Estimated by a model fitted to DFT

Q: What does ML-estimated r2SCAN+rVV10 give for Pt (110) on ZrSe3 (001) (remark: this method failed a lab check: work of separation)?
A: The ideal work of separation is 1.81 J/m^2.

Task: estimate the ML-estimated r2SCAN+rVV10 result for F-43m BN(110) on C2/c LiTa3O8(110).
Answer: ideal work of separation 1.5 J/m^2

Task: estimate the ML-estimated r2SCAN+rVV10 result for Gd2BiO2 (001) on La2BiO2 (103).
Answer: ideal work of separation 1.66 J/m^2

Q: What does ML-estimated r2SCAN+rVV10 give for BiGaO3 (001) on Bi2Te3 (0001)?
A: The ideal work of separation is 0.29 J/m^2.

Task: estimate the ML-estimated r2SCAN+rVV10 result for Ca (100) on ScPt (111).
Answer: ideal work of separation 2.4 J/m^2

Q: What does ML-estimated r2SCAN+rVV10 give for Fm-3m Ir(100) on P63/mcm Sc5Si3(10-10)?
A: The ideal work of separation is 5.57 J/m^2.

Q: What does ML-estimated r2SCAN+rVV10 give for Nd (0001) on YI3 (0001) (remark: this method failed a lab check: work of separation)?
A: The ideal work of separation is 0.64 J/m^2.

Task: estimate the ML-estimated r2SCAN+rVV10 result for BaS (100) on ZnAl2S4 (100).
Answer: ideal work of separation 0.44 J/m^2

Task: estimate the ML-estimated r2SCAN+rVV10 result for La2BiO2 (103) on AlNbO4 (001) (remark: this method failed a lab check: work of separation).
Answer: ideal work of separation 0.95 J/m^2

Q: What does ML-estimated r2SCAN+rVV10 give for Pm-3m SrTiO3(110) on F-43m AgI(110)?
A: The ideal work of separation is 0.38 J/m^2.

Q: What does ML-estimated r2SCAN+rVV10 give for Ca(111) on SiO2(111) (α-cristobalite structure) (remark: this method failed a lab check: a work of adhesion's change between two substrates)?
A: The ideal work of separation is 1.81 J/m^2.

Q: What does ML-estimated r2SCAN+rVV10 give for AlB2-type YSi2 (11-20) on HoHg (111)?
A: The ideal work of separation is 1.99 J/m^2.

Task: estimate the ML-estimated r2SCAN+rVV10 result for trigonal SiO2 (01-11) on Ca3BiN (110).
Answer: ideal work of separation 2.15 J/m^2

Q: What does ML-estimated r2SCAN+rVV10 give for CaO (100) on Sr3SiO (010)?
A: The ideal work of separation is 0.56 J/m^2.

Q: What does ML-estimated r2SCAN+rVV10 give for I4/mmm NbPd3(001) on P63/mmc WSe2(0001) (remark: this method failed a lab check: work of separation)?
A: The ideal work of separation is 1.32 J/m^2.

Q: What does ML-estimated r2SCAN+rVV10 give for RhSi (110) on K2Se (111) (remark: this method failed a lab check: work of separation)?
A: The ideal work of separation is 0.59 J/m^2.

Q: What does ML-estimated r2SCAN+rVV10 give for MgTe2 (100) on GeAsSe (001)?
A: The ideal work of separation is 0.24 J/m^2.

Q: What does ML-estimated r2SCAN+rVV10 give for Sr2Ta2O7 (010) on CaF2 (110)?
A: The ideal work of separation is 1.55 J/m^2.

Q: What does ML-estimated r2SCAN+rVV10 give for AlB2-type YSi2 (11-20) on Sr3GeO (100) (remark: this method failed a lab check: work of separation)?
A: The ideal work of separation is 0.9 J/m^2.

Task: estimate the ML-estimated r2SCAN+rVV10 result for Ta (110) on Mg-ended KMgF3 (001) (remark: this method failed a lab check: a work of adhesion's change between two substrates).
Answer: ideal work of separation 0.61 J/m^2

Task: estimate the ML-estimated r2SCAN+rVV10 result for Pb(001) on ZrO2-ended BaZrO3(001) (cubic perovskite structure) (remark: this method failed a lab check: a work of adhesion's change between two substrates).
Answer: ideal work of separation 0.53 J/m^2

Q: What does ML-estimated r2SCAN+rVV10 give for Re(0001) on CaMoO4(112) (scheelite structure) (remark: this method failed a lab check: a work of adhesion's change between two substrates)?
A: The ideal work of separation is 1.03 J/m^2.

Task: estimate the ML-estimated r2SCAN+rVV10 result for TiTe2 (0001) on WSi2 (001).
Answer: ideal work of separation 0.86 J/m^2

Task: estimate the ML-estimated r2SCAN+rVV10 result for FePd (001) on AgAlSe2 (101) (remark: this method failed a lab check: work of separation).
Answer: ideal work of separation 1.8 J/m^2